These notes report only estimates from a machine-learned model of what the named methods would give, not calculations or measurements. Some random noise has been added.

Using surrogate r²SCAN, we find that the segregation energy (final minus initial energy as the dopant leaves the semiconductor interior for the best interface site) for the Mg_Si substitutional defect at the plane of contact between ScSi and Si(111) (remark: an idealized interface) is -2.0 eV.
For the film-substrate work of separation (including relaxation, with the impurity remaining on the surface where it is more stable) of a film of Ag(001) on Mo2C(111) (ζ-Fe2N structure) with 2.0e14 sulfur atoms per square centimetre at the interface (remark: not checked against measurements), surrogate r²SCAN yields about 1.74 J/m2.
We report the surrogate r²SCAN segregation energy (energy change on moving the dopant from inside the semiconductor to its most stable interface site) for an interstitial copper atom at the interface of Si(100) with an overlayer of NbIr (relaxed from COD 2310164) (remark: an idealized interface) as -1.0 eV.
The best-site segregation energy that surrogate r²SCAN assigns to indium occupying one Si site sitting between the amorphous ScTaO4 film and the SiGe(100) surface (remark: an idealized interface; a learned potential made the glass) is about -0.5 eV.
Surrogate r²SCAN+rVV10 relaxed separation work (lower of the values for leaving the impurity on the film or on the substrate) for the Sn(100)/KCl(001) (rock salt structure) interface with 12.0 atoms of chromium per square nanometre (remark: this method failed a lab check: a work of adhesion's change between two substrates): about 0.4 J/m2.
With exchange and correlation described by surrogate r²SCAN, the relaxed work of separation for Au(111) on SnO2(101) (rutile structure) with 1.2e15 atoms/cm² of silicon trapped beneath the film (remark: not checked against measurements) is 1.76 J/m2.
The entry for interstitial H next to interstitial Nb (Hᵢ–Nbᵢ) in zircon-type HfSiO₄ records the surrogate HSE06 binding energy (positive if they attract) (between neutral defects) as 1.24 eV.
Applied to an interface between Zn (hcp) and Si(110) containing beryllium substituting for Si (remark: an idealized interface), surrogate r²SCAN gives the best-site segregation energy as -1.7 eV.
[surrogate HSE06] The complex binding energy for neutral pair from neutral constituents (positive means attraction) for W on Ge's site next to interstitial B in diamond-cubic Ge (Fd-3m) is 2.2 eV.
Method: surrogate HSE06; property: binding energy E$_b$ for neutral defects (> 0 is attractive); structure: Br on Si's site next to interstitial Ag in diamond cubic Si (Fd-3m); value: 1.4 eV.
Next is Ni substituting for Ge neighboring an O vacancy in rutile germanium(IV) oxide, where surrogate HSE06 puts the pairing energy (isolated defects minus complex) for neutral pair from neutral constituents at 2.4 eV.
The value we adopt for the surrogate HSE06 pairing energy for neutral defects (positive = bound) of the (Zr_i + H_i) complex in quartz (silicon(IV) oxide) (P3221) is 2.3 eV.
As for an interface between Mo3Si (A15) and Ge(100) containing sulfur at an interstitial site (remark: an idealized interface), the interfacial segregation energy with surrogate r²SCAN comes out at -1.8 eV.
For a Te atom occupying a Se lattice site next to a Sn atom occupying a Zn lattice site in zinc selenide, the association energy (energy released on pairing) for neutral pair from neutral constituents at the surrogate HSE06 level of theory is 0.7 eV.
